Surrogate-model predictions

surrogate HSE06 gives a complex of Cl replacing an O atom and substitutional Mo on the In sublattice in bixbyite In2O3 a reaction energy gain for Cl_O(+1) + Mo_In(+1) → Cl_O–Mo_In(+2) of -0.46 eV.

ML-HSE06 predicts that the Be_Hf-H_i complex in monoclinic HfO2 has a neutral binding energy of 5.19 eV.

ML-HSE06 gives Nb on Si's site next to Zn on Si's site in quartz (SiO2) [P3221] a fixed-charge binding energy for Nb_Si(-1) + Zn_Si(-2) → Nb_Si–Zn_Si(-3) of -1.27 eV.

ML-estimated HSE06 predicts that a complex of tantalum at a hafnium site and a Ti_Hf substitution in HfZrO4 [Pc] (an ordered alloy) has a reaction energy gain for Ta_Hf(-3) + Ti_Hf(-1) → Ta_Hf–Ti_Hf(-4) of -0.18 eV.

ML-predicted HSE06 gives the Cd_Ga substitutional defect paired with Cd substituting for Ga at nearest-neighbour distance in beta-Ga2O3 an energy gain upon Cd_Ga(-1) + Cd_Ga(0) → Cd_Ga–Cd_Ga(-1) of 0.21 eV.

ML-estimated HSE06 predicts that substitutional germanium on the silicon sublattice beside an Au_Si substitution in 4H-SiC [P63mc] has a charge-conserving binding energy for Au_Si(-3) + Ge_Si(0) → Au_Si–Ge_Si(-3) of -0.11 eV.

estimated HSE06 predicts that Ag on Si's site next to C on Si's site in diamond cubic Si has a fixed-charge binding energy for Ag_Si(-1) + C_Si(0) → Ag_Si–C_Si(-1) of 0.91 eV.

surrogate HSE06 gives Si substituting for Al paired with a Zn_Al substitution in wurtzite AlN a binding energy of the complex formed via Si_Al(+1) + Zn_Al(0) → Si_Al–Zn_Al(+1) of 0.16 eV.

estimated HSE06 predicts that interstitial Na paired with an O interstitial in α-Al2O3 has a pair binding energy (Na_i(+1) + O_i(0) → Na_i–O_i(+1)) of 0.34 eV.

surrogate HSE06 gives Si on Ga's site next to a vacancy of Ga in wurtzite GaN a binding energy with pair and constituents neutral of 2.66 eV.

surrogate HSE06 gives I on O's site next to N on O's site in monoclinic ZrO2 a charge-neutral pair binding energy of 3.75 eV.

ML-estimated HSE06 predicts that vanadium in an interstitial position complexed with a phosphorus substitutional in diamond-cubic germanium [Fd-3m, no. 227] has a binding energy (positive if they attract) (Fermi level at the conduction band's bottom) of 0.45 eV.